Machine-learning estimates, not calculations

With ML-HSE06, we obtain for the Sc_Hf-Ta_Hf pair in monoclinic HfO2 a binding energy (positive if they attract) (Sc_Hf(-1) + Ta_Hf(0) → Sc_Hf–Ta_Hf(-1)) of 0.06 eV.